Formula; Symmetry; Case; Method; Remark; Result
KGe2O6; P-31m; (10-11) surface; ML-r2SCAN; -; E_vac − E_F 6.14 eV
Tl2SiO3; P-1; (010) surface; an ML model of the study of adsorption in HSE06 (starting from r2SCAN+rVV10's structures); -; E_ads of CO (HSE06) -0.02 eV
Na0.5Ag0.5TaO3/Sr0.5Pb0.5Zr0.25Sn0.75O3 on K0.5Na0.5NbO3(001); -; -; an ML model of a dielectric-dependent hybrid + spin-orbit coupling; this method failed a lab check; VBO (Na0.5Ag0.5TaO3 − Sr0.5Pb0.5Zr0.25Sn0.75O3) -0.23 eV
graphite/1L-ZrS3; -; -; ML-r2SCAN+rVV10 with HSE06 band edges; this method failed a lab check; E_c − E_F at the interface 0.16 eV
PbCsAsO4; P21/m, monoclinic; -; ML-HSE06; -; predicted bandgap 4.74 eV
UCuNaSe3; Cmcm, orthorhombic; neutral missing Se atom, Se-rich conditions; ML-r2SCAN; -; E_form 3.29 eV
Pb3S4; Pbam; (110) surface; ML-r2SCAN; -; surface energy γ 0.17 J/m²
SbS2; C2/m, monoclinic; Br atom occupying a S lattice site; an ML model of the study of a defect (r2SCAN+rVV10, against HSE06's band edges, with one trapped carrier's self-interaction removed); further charges may be stable; defect formation energy (DFE) with E_F at the center of the band gap, under defect-favoring growth conditions 0.98 eV
InCu2RuSc4; R-3m, rhombohedral; -; ML-r2SCAN; -; formation enthalpy -0.42 eV/atom
In2MgTe2SO; R-3m, rhombohedral; -; ML-r2SCAN+rVV10; -; effective mass of electrons 0.219 m_0
ScIr on top of zinc oxide (0001); -; -; ML-r2SCAN; -; interfacial energy -1.89 J/m²
ZrOs2Si; Fm-3m, cubic; (221) surface; ML-r2SCAN; -; surface energy γ 2.44 J/m²
Pd4SrAs2; P42/mnm, tetragonal; (113) surface; ML-RPBE; -; adsorption energy of CH3 calculated with the RPBE functional 0.93 eV
GaNa5Se4; P21/m, monoclinic; (001) surface; ML-r2SCAN+rVV10; -; ionization potential (IP) 4.30 eV
Ni2LiO4; Imma, orthorhombic; (011) surface; ML-r2SCAN; -; surface energy γ 1.25 J/m²
B3Cr3Ga2; Ia-3d, cubic; -; ML-r2SCAN, quasi-harmonic to first order; -; mean linear thermal expansion coefficient at 300 K from r2SCAN 10.0 ppm/°C
Al3W on amorphous SiO2; -; -; ML-r2SCAN; "a learned potential made the glass; this method failed a lab check"; effective gate work function φ_m,eff 4.00 eV
amorphous Ti0.8Si0.2O2 on GaN; -; -; ML-r2SCAN with hybrid band edges; "a learned potential made the glass; this method failed a lab check"; CBO (Ti0.8Si0.2O2 − GaN) 1.00 eV
nickel monoaluminide (110)/1L-PbI2; -; -; ML-r2SCAN+rVV10; -; work of separation without relaxation 0.23 J/m²
amorphous HfO2-Al2O3-Ta2O5 (molar ratio 82.4:11.2:6.5); -; -; ML-r2SCAN+rVV10; a learned potential made the glass; formation energy relative to the pure elements -3.57 eV/atom
Ac2YN9O27; P31m; -; ML-HSE06; -; electronic contribution to the dielectric constant 2.36
Nb3NdLa2O12; C2/m, monoclinic; -; ML-r2SCAN+U; 4f levels left out; predicted bandgap 3.60 eV
Sc2SnCu; Fm-3m; (110) surface; ML-r2SCAN; -; E_vac − E_F 3.83 eV
TlSc3O; Cmmm, orthorhombic; -; ML-r2SCAN; -; bulk elastic modulus 100 GPa
CuZnMoO5; C2/m; -; ML-r2SCAN+U and HSE06; -; static dielectric constant κ 9.2
K2Ag2Bi2I3Cl9; P1; -; ML-HSE06; -; predicted bandgap 1.16 eV
Ti5H4S2; I4/mmm, tetragonal; -; ML-PBEsol; -; predicted bandgap 0.00 eV
Ti2IrMo2O19P3; P-1, triclinic; -; ML-r2SCAN; -; bulk elastic modulus 71 GPa
amorphous Si13Sb6As7Se74; -; -; ML-r2SCAN+rVV10; a learned potential made the glass; Young's modulus 13.0 GPa
CuAu3(100) on an aluminum nitride (10-10) substrate; -; -; ML-r2SCAN+rVV10 with HSE06 band edges; this method failed a lab check; E_c − E_F at the interface 3.30 eV
strontium(111) in contact with Zr-ended calcium zirconate (010) (orthorhombic perovskite type); -; -; ML-r2SCAN+rVV10 with HSE06 band edges; -; E_c − E_F at the interface 0.74 eV
Mo2CoNaO8; P42/mcm, tetragonal; (111) surface, from the bulk band edges; ML-HSE06; -; ionization potential (IP) 8.75 eV